# Values estimated by a neural network for possibly hypothetical materials (not simulated directly)

Within ML-r2SCAN+rVV10, La8As3PTe4 (space group R-3m) is found to have an interband ε2 (1 eV) of 2.5.
Within ML-r2SCAN with HSE06 band edges, TaSi2 on ZnO(10-10) (remark: this method failed a lab check) is found to have a hole barrier of 2.7 eV.
Within ML-r2SCAN meta-GGA, TiCr2Si8 (space group Immm) is found to have an interband ε2 (3 eV) of 23.
Within ML-r2SCAN+rVV10, Ga2InTlI4 (space group #10) is found to have a density of 5.4 g/cm³.
Within ML-r2SCAN+rVV10 shifted to the HSE06 gap, C12H16Cl2N4Ni (space group #14) is found to have a birefringence at long wavelengths of 0.15.
Within ML-r2SCAN shifted to the HSE06 gap, Rb2Al2O9V2 (space group #158) is found to have a refractive index at long wavelengths of 1.7.
FeLiF6 (space group #102) was studied in ML-r2SCAN+U shifted to the HSE06 gap, where its refractive index at 589 nm equals 1.9.
Within ML-r2SCAN meta-GGA, Rh3Ga3Zn6Tb (space group #129) is found to have a reflectance (633 nm) of 55 %.